Estimates for ideal, clean interfaces

ML-r2SCAN+rVV10 run on I4/mcm Zr2Ni (110)/F-43m ScPdSb (100) interface (remark: this method failed a lab check: work of separation) finished: ideal work of separation (W_sep) = 2.4 J/m²